crystal, functional, remark, effective work function [eV]
a-ZrO₂ covered by InCo, ML-r2SCAN, a learned potential made the glass; this method failed a lab check, 4.04
a-ZrO₂ covered by crystalline Ta₃Pt, ML-r2SCAN, a learned potential made the glass; this method failed a lab check, 3.79
Rh3La on amorphous Al2O3, ML-r2SCAN, a learned potential made the glass; this method failed a lab check, 3.80
Pd3Ru on amorphous HfO2, ML-r2SCAN, a learned potential made the glass; this method failed a lab check, 4.72
"a-ZrO₂ covered by AlZr, with 2 O/nm² at the interface", ML-r2SCAN, a learned potential made the glass; this method failed a lab check, 3.68
crystalline IrMo on amorphous HfO2, ML-r2SCAN, a learned potential made the glass; this method failed a lab check, 4.43
a-HfO₂ covered by Sn₃Ta, ML-r2SCAN, a learned potential made the glass; this method failed a lab check, 4.27
a-SiO₂ covered by IrY, ML-r2SCAN, a learned potential made the glass; this method failed a lab check, 3.28
a-ZrO₂ covered by largely disordered Ca₃Au, ML-r2SCAN, a learned potential made the glass; this method failed a lab check, 3.50
Pd3Nb on amorphous ZrO2, ML-r2SCAN, a learned potential made the glass; this method failed a lab check, 4.42
a-HfSiO₄ covered by NiSb, ML-r2SCAN, a learned potential made the glass; this method failed a lab check, 4.89
crystalline Ag3Cd on amorphous HfO2 with 2 O/nm² between them, ML-r2SCAN, a learned potential made the glass; this method failed a lab check, 5.22